Values estimated by a neural network for possibly hypothetical materials (not simulated directly)

## RbLa3Bi2S5 in P1
ML-HSE06 results
ε∞: 8.1

## melt-quenched amorphous Si0.53Al0.47O0.976N0.526
an ML model of a learned potential results
density: 2.79 g cm⁻³